Machine-learning estimates, not calculations

crystal & symmetry & system & method & remark & result \\
\hline
ZrSiO4 & I41/amd & In on Zr's site next to a vacancy of O & ML-predicted hybrid DFT (HSE06) & shallow levels aren't counted & (+1/−1) CTL above the VBM 3.48 eV \\
cuprite Cu2O & - & substitutional indium impurity at the copper site paired with a copper vacancy (InCu–VCu) & ML-hybrid DFT (HSE06) & shallow levels aren't counted & acceptor ionization energy (0/−1) 1.87 eV \\
4H-SiC & - & carbon antisite on the silicon site paired with a substitutional sodium impurity at the carbon site (CSi–NaC) & ML-predicted hybrid DFT (HSE06) & shallow levels aren't counted & (+2/+1) CTL above the VBM 0.83 eV \\
HfO2 & Pca21 & I on O's site next to W on Hf's site & surrogate hybrid DFT (HSE06) & shallow levels aren't counted & (+1/0) CTL above the VBM 4.35 eV \\
sinoite (Si2N2O) & - & substitutional copper impurity at the silicon site paired with a substitutional magnesium impurity at the silicon site (CuSi–MgSi) & estimated hybrid DFT (HSE06) & shallow levels aren't counted & (−2/−3) CTL above the VBM 3.01 eV \\
wurtzite GaN & P63mc & hydrogen interstitial defect paired with a vanadium interstitial defect & surrogate hybrid DFT (HSE06) & shallow levels aren't counted & (+2/+1) CTL above the VBM 2.03 eV \\
rhombohedral LaAlO3 & - & substitutional carbon impurity at the oxygen site paired with a substitutional lithium impurity at the aluminum site (CO–LiAl) & estimated hybrid DFT (HSE06) & shallow levels aren't counted & (+4/+2) CTL above the VBM 2.45 eV \\
diamond cubic Si & Fd-3m & Sr on Si's site next to interstitial Fe & surrogate hybrid DFT (HSE06) & shallow levels aren't counted & (+2/+1) CTL above the VBM 0.09 eV \\
quartz-type GeO2 & - & substitutional beryllium impurity at the germanium site paired with a substitutional carbon impurity at the oxygen site (BeGe–CO) & ML-estimated hybrid DFT (HSE06) & shallow levels aren't counted & (−1/−2) CTL above the VBM 4.79 eV \\
wurtzite ZnO & P63mc & hydrogen interstitial defect paired with a nitrogen interstitial defect (H(i)–N(i)) & ML-predicted hybrid DFT (HSE06) & shallow levels aren't counted & (+1/0) CTL above the VBM 0.75 eV \\
α-Al2O3 & - & substitutional silicon impurity at the aluminum site paired with a substitutional tungsten impurity at the aluminum site (SiAl–WAl) & ML-estimated hybrid DFT (HSE06) & shallow levels aren't counted & (−2/−3) CTL above the VBM 7.62 eV \\
wurtzite BeO & P63mc & substitutional molybdenum impurity at the beryllium site paired with a substitutional niobium impurity at the beryllium site (MoBe–NbBe) & ML-predicted hybrid DFT (HSE06) & shallow levels aren't counted & (+5/+4) CTL above the VBM 1.57 eV \\
wurtzite AlN & P63mc & substitutional arsenic impurity at the nitrogen site paired with a substitutional magnesium impurity at the aluminum site (AsN–MgAl) & ML-hybrid DFT (HSE06) & shallow levels aren't counted & (+4/+3) CTL above the VBM 0.45 eV \\
anatase TiO2 & I41/amd & Al on Ti's site next to P on O's site & ML-estimated hybrid DFT (HSE06) & shallow levels aren't counted & (+2/−2) CTL above the VBM 2.87 eV \\
diamond-cubic Ge & Fd-3m & Bi on Ge's site next to interstitial Mn & ML-hybrid DFT (HSE06) & shallow levels aren't counted & (+1/0) CTL above the VBM 0.64 eV \\
α-SnO & - & substitutional silicon impurity at the tin site paired with a tin vacancy (SiSn–VSn) & ML-predicted hybrid DFT (HSE06) & shallow levels aren't counted & acceptor ionization energy (0/−1) 0.1 eV \\